{"formula": "amorphous SiO2/HfO2 with a mixed-oxide dipole layer (75% Sr, 25% La)", "xc": "ML-r2SCAN meta-GGA", "remark": "a learned potential made the glass; this method failed a lab check; the HfO2 is largely crystalline", "ΔVt [V]": -1.059}
{"formula": "amorphous SiO2/HfO2 with a mixed-oxide dipole layer (50% La, 50% Sm)", "xc": "ML-r2SCAN meta-GGA", "remark": "a learned potential made the glass; this method failed a lab check; the HfO2 is largely crystalline", "ΔVt [V]": -0.580}
{"formula": "amorphous SiO2/HfO2 with an oxide layer of 75% Nd and 25% Ga", "xc": "ML-r2SCAN meta-GGA", "remark": "a learned potential made the glass; this method failed a lab check; the HfO2 is largely crystalline", "ΔVt [V]": -0.461}
{"formula": "amorphous SiO2/HfO2 with an oxide layer of V, at 3.6×10¹⁴ cations/cm²", "xc": "ML-r2SCAN meta-GGA", "remark": "a learned potential made the glass; this method failed a lab check; the HfO2 is largely crystalline", "ΔVt [V]": -0.233}